crystal	space group	system	functional	result
orthorhombic Nb6K2P3S6	Pmc21	-	ML-r²SCAN	compression modulus 71 GPa
hexagonal scandium (Sc)	P63/mmc	(10-12) slab	ML-r²SCAN	work function Φ 3.18 eV